Estimated by a model fitted to DFT

ML-predicted r²SCAN+rVV10 predicts that hexagonal Zn(10-10)/hexagonal YSF(0001) (remark: this method failed a lab check: work of separation) has a work per unit area to separate the interface into two free surfaces of 0.4 J m⁻².